# ML estimates

## GdYSc4CdO10 in P4
ML-r2SCAN results
m*$_{DOS}$ (electrons): 0.66 m0

## LuV$_2$GaO$_8$ in C2/m
ML-r2SCAN results
m*$_{DOS}$ (electrons): 4.8 m0

## C$_{20}$H$_{20}$CuF$_6$Nb$_4$P in I$\bar{4}$
ML-r2SCAN+rVV10 results
m*$_{DOS}$ (electrons): 8.8 m0

## Ac6H7N2NaO6 in P-1
ML-r2SCAN+rVV10 results
m*$_{DOS}$ (electrons): 0.96 m0